Surrogate-model predictions

We ran estimated r²SCAN+rVV10 on I4/mmm Pt2Si(101) on P63/mmc PtSb(10-11) and found that its work of separation is 2.48 J/m². When the P63/mcm Sc5Ge3(10-10)/Fm-3m Co2FeAl(110) interface is calculated with estimated r²SCAN+rVV10, the work of separation is 3.55 J/m². We ran estimated r²SCAN+rVV10 on the Pm-3m SrHg(111)/Im-3m Nb(110) interface and found that its work of separation is 2.03 J/m². When Fm-3m GeTe(100) on F-43m AlSb(110) is calculated with estimated r²SCAN+rVV10, the work of separation is 0.67 J/m². We ran estimated r²SCAN+rVV10 on the Pm-3m RuAl(110)/P4/mmm CuAu(001) interface and found that its work of separation is 3.8 J/m². We ran estimated r²SCAN+rVV10 on P63/mmc Pt2Si3(0001) on P63/mmc MoTe2(0001) (remark: this method failed a lab check: work of separation) and found that its work of separation is 0.68 J/m². We ran estimated r²SCAN+rVV10 on the I41/amd WB(112)/Pm-3m RuAl(100) interface and found that its work of separation is 6.13 J/m². We ran estimated r²SCAN+rVV10 on the Cmcm NbB(010)/P42/mnm SnO2(101) interface (remark: this method failed a lab check: work of separation) and found that its work of separation is 4.19 J/m². We ran estimated r²SCAN+rVV10 on the P63/mmc Ru(0001)/P42/mmc PtS(101) interface (remark: this method failed a lab check: work of separation) and found that its work of separation is 2.82 J/m². We ran estimated r²SCAN+rVV10 on I41md TaAs(001) on I4/mcm Hf2Si(101) and found that its work of separation is 4.77 J/m². We ran estimated r²SCAN+rVV10 on the F-43m SiC(110)/P63mc MgTe(10-10) interface and found that its work of separation is 1.11 J/m². We ran estimated r²SCAN+rVV10 on the Fd-3m MgCu2(111)/P6/mmm YCo5(0001) interface and found that its work of separation is 3.93 J/m². When the P63/mmc Os(0001)/Pm-3n Nb3Te(111) interface is calculated with estimated r²SCAN+rVV10, the work of separation is 4.69 J/m². When Pnma GdGaO3(100) on Cmc21 Si2N2O(110) is calculated with estimated r²SCAN+rVV10, the work of separation is 2.12 J/m². When the P63/mcm Sc5Si3(10-10)/P63/mcm Hf5Al3N(10-10) interface is calculated with estimated r²SCAN+rVV10, the work of separation is 3.78 J/m². When Pm-3m Fe4N(111) on Pnma BaCO3(001) is calculated with estimated r²SCAN+rVV10 (remark: this method failed a lab check: work of separation), the work of separation is 0.52 J/m².